ML-r2SCAN+rVV10 gives Y4Pt (I4/mmm) an estimated E_gap of 0.00 eV.
ML-r2SCAN with HSE06 band edges predicts that CaAg on AlSb(001) (remark: this method failed a lab check) has a φBn of 0.49 eV.
ML-r2SCAN with hybrid band edges predicts that an a-Zr0.9Ga0.1O1.95 gate dielectric on 4H-SiC (remark: a learned potential made the glass; this method failed a lab check) has a CBO (Zr0.9Ga0.1O1.95 relative to 4H-SiC) of 0.37 eV.
an ML model of the study of adsorption in HSE06+D4 (starting from r2SCAN's structures) predicts that the (0001) surface plane of In2Ti2Ta2N3 (P-3m1) has a H adsorption energy (HSE06+D4) of 0.06 eV.
ML-HSE06 predicts that La5IrSe4 (I4/mmm) has an estimated E_gap of 0.00 eV.
ML-r2SCAN+rVV10 with HSE06 band edges gives Ag2F(10-10) (P-3m1) on top of Ba3P2O8(0001) (R-3m) (remark: this method failed a lab check) a φBn of 4.77 eV.
ML-r2SCAN gives amorphous Y25.4Al9.4Zr4.3O60.9 (remark: a learned potential made the glass) a static dielectric constant of 17.0.
ML-r2SCAN+U, with HSE06's ε∞ predicts that Mn4B6O13 (Cc) has a low-frequency dielectric constant of 8.2.
ML-r2SCAN gives the (100) surface plane of Mg15Co2Se13S4 (Pca2_1) a specific surface energy of 0.57 J/m².
ML-r2SCAN+rVV10 gives amorphous hafnium-silicon-selenium (9 at.% Hf, 43 at.% Si and 48 at.% Se) (remark: a learned potential made the glass) a Young's modulus (Y) of 35.8 GPa.
ML-r2SCAN predicts that Ba24Sr2Ru7Au7 (P2) has a formation energy of -0.23 eV/atom.
ML-r2SCAN+rVV10 gives ML WSi2N4 contacted by RuO2(110) an unrelaxed work of separation W_sep of 0.41 J/m².
ML-HSE06 + SOC gives the In0.8125Ga0.1875As–InAs0.5P0.5 heterointerface, pseudomorphic on InP(001) (remark: this method failed a lab check) a conduction band offset of InAs0.5P0.5 with respect to In0.8125Ga0.1875As of 0.20 eV.
ML-r2SCAN with HSE06 band edges predicts that v_As in Zn2As2O7 (P2_1/c) (remark: further charges may be stable) has a (+1/0) donor level above the valence band of 1.79 eV.
ML-r2SCAN+D4 predicts that TaV2Te3 (P6322) has a formation energy of -0.34 eV/atom.
ML-r2SCAN+rVV10 predicts that YP (Fm-3m) has an unscreened plasma frequency of 1.73 eV.
ML-HSE06 gives the (11-20) surface of Ga6SeO12 (R-3) (from the bulk band edges) an E_vac − E_VBM of 7.91 eV.
ML-r2SCAN+rVV10 gives Li2BaCl4 (I422) a bulk modulus B of 29.0 GPa.
ML-r2SCAN+rVV10 predicts that monolayer HfS2 on NiTe2 has an unrelaxed work of separation W_sep of 0.28 J/m².
ML-r2SCAN gives LuCuB5O10 (P-1) (remark: without LO-TO splitting) a highest phonon wavenumber at q = 0 (without LO–TO splitting) of 1491 1/cm.
ML-r2SCAN+rVV10 predicts that amorphous Hf16.3Si11.7Ti5.3O66.7 (remark: a learned potential made the glass) has a Young's modulus (Y) of 105 GPa.
ML-r2SCAN gives amorphous Si31.7Sc4.7O49.6N14 (remark: a learned potential made the glass) an energy of formation (E_form) of -2.52 eV/atom.
ML-r2SCAN+rVV10 gives the (001) surface plane of C8H12CdN6S4 (P2_1/c) an E_vac − E_VBM of 6.20 eV.
ML-r2SCANh predicts that Zr2CoIrSb2 (Pm) has an estimated E_gap of 1.63 eV.
ML-r2SCAN predicts that V29CrAs3Au3 (C2/m) has an unscreened plasma frequency of 2.04 eV.
ML-r2SCAN gives the (0001) surface plane of Mg3Rh4Si (R-3m) a WF of 4.00 eV.
ML-PBEsol gives Hf2Zr4C4Se3 (P2_1/m) a formation energy of -1.18 eV/atom.
ML-r2SCAN+rVV10 with HSE06 band edges gives a film of CaB2O4(001) (Pbcn) on Ge(110) (Fd-3m) a valence band offset of CaB2O4 with respect to Ge of -3.97 eV.
ML-r2SCAN+rVV10 gives ML WSe2 contacted by Ti(11-20) an unrelaxed work of separation W_sep of 1.73 J/m².
ML-r2SCAN+rVV10 predicts that amorphous Ti23.5W7.4O69.1 (remark: a learned potential made the glass) has a mass per unit volume of 4.68 g cm⁻³.
ML-r2SCAN and r2SCAN+rVV10 predicts that ordered Ba0.5Ca0.5S (R-3m) has an optical dielectric constant of 4.56.
ML-r2SCAN+rVV10 gives Cs2SnTe4 (Pnma) an effective mass of a hole (m*h) of 0.94 m_0.